Surrogate-model predictions (not first-principles results).

As6OS2Sn9 in Cm, monoclinic was studied in ML-r2SCAN, quasi-harmonic to first order, where its direction-averaged linear expansion coefficient α_L(300 K) computed with the r2SCAN functional equals 11.2 10⁻⁶/K. C29H4 in P4/m, tetragonal was studied in ML-DFT (r2SCAN), where its average linear thermal expansivity at T = 300 K equals 4.6 10⁻⁶/K. K2O6SbTa in P-1, triclinic was studied in ML-DFT (r2SCAN), where its average linear thermal expansivity at T = 300 K equals 8.4 10⁻⁶/K. Within ML-DFT (r2SCAN), La4Mn in C2/m, monoclinic is found to have an average linear thermal expansivity at T = 300 K of 12.5 10⁻⁶/K. Within ML-r2SCAN+U, vanadium monoxide in Pmmn, orthorhombic is found to have an average linear thermal expansivity at T = 300 K of 8.2 10⁻⁶/K. Ca3N3Si in R-3, rhombohedral was studied in ML-r2SCAN, quasi-harmonic to first order, where its direction-averaged linear expansion coefficient α_L(300 K) computed with the r2SCAN functional equals 9.6 10⁻⁶/K. Within ML-r2SCAN, quasi-harmonic to first order, C3Co10Fe in Fm-3m, cubic is found to have a direction-averaged linear expansion coefficient α_L(300 K) computed with the r2SCAN functional of 10.3 10⁻⁶/K. Ba2LiBe2N3 in P21 was studied in ML-r2SCAN, quasi-harmonic to first order, where its direction-averaged linear expansion coefficient α_L(300 K) computed with the r2SCAN functional equals 12.6 10⁻⁶/K. Within ML-DFT (r2SCAN), CoInO3 in Cmcm, orthorhombic is found to have an average linear thermal expansivity at T = 300 K of 6.8 10⁻⁶/K. Within ML-DFT (r2SCAN), Se4V5 in C2/m, monoclinic is found to have an average linear thermal expansivity at T = 300 K of 12.8 10⁻⁶/K. In2PtY in Cmcm, orthorhombic was studied in ML-DFT (r2SCAN), where its average linear thermal expansivity at T = 300 K equals 12.4 10⁻⁶/K. Within ML-r2SCAN, quasi-harmonic to first order, TiV3B8 in P21/m is found to have a direction-averaged linear expansion coefficient α_L(300 K) computed with the r2SCAN functional of 5.6 10⁻⁶/K. La3Te4 in I-43d, cubic was studied in ML-r2SCAN+rVV10, where its average linear thermal expansivity at T = 300 K equals 16.5 10⁻⁶/K. Within ML-DFT (r2SCAN), SrCa7Ga16Si14Sn2 in P3m1 is found to have an average linear thermal expansivity at T = 300 K of 11.5 10⁻⁶/K. Hf2Ti3Sb3As2 in P-6m2 was studied in ML-DFT (r2SCAN), where its average linear thermal expansivity at T = 300 K equals 9.8 10⁻⁶/K. Within ML-r2SCAN, quasi-harmonic to first order, C2ScTa in R-3m, rhombohedral is found to have a direction-averaged linear expansion coefficient α_L(300 K) computed with the r2SCAN functional of 6.2 10⁻⁶/K. CsTl2Hg2GeS5 in P-3m1 was studied in ML-DFT (r2SCAN), where its average linear thermal expansivity at T = 300 K equals 24.8 10⁻⁶/K. Within ML-DFT (r2SCAN), Cu3Y2 in Cmce, orthorhombic is found to have an average linear thermal expansivity at T = 300 K of 14.3 10⁻⁶/K. Within ML-DFT (r2SCAN), Ni(NH3)2C2O4 in C2/c, monoclinic is found to have an average linear thermal expansivity at T = 300 K of 17.5 10⁻⁶/K. Within ML-r2SCAN, quasi-harmonic to first order, Ca6Ge2Na2O13Si in C2/c, monoclinic is found to have a direction-averaged linear expansion coefficient α_L(300 K) computed with the r2SCAN functional of 13.0 10⁻⁶/K. Within ML-DFT (r2SCAN), Ni2Si3Zr3 in Cmcm, orthorhombic is found to have an average linear thermal expansivity at T = 300 K of 8.2 10⁻⁶/K. Within ML-DFT (r2SCAN), GeHf in Fm-3m, cubic is found to have an average linear thermal expansivity at T = 300 K of 8.1 10⁻⁶/K. Fe4NTi3 in R-3m, rhombohedral was studied in ML-r2SCAN, quasi-harmonic to first order, where its direction-averaged linear expansion coefficient α_L(300 K) computed with the r2SCAN functional equals 8.6 10⁻⁶/K. Hf8GeSi7 in P-1 was studied in ML-r2SCAN, quasi-harmonic to first order, where its direction-averaged linear expansion coefficient α_L(300 K) computed with the r2SCAN functional equals 7.6 10⁻⁶/K.